Machine-learning estimates, not calculations

Crystal	Symmetry	Case	Method	Migration barrier [eV]
Au	Fm-3m	Zn migration by the vacancy mechanism, fcc, on Au's site, paired with a vacancy of Au	ML-r2SCAN	0.57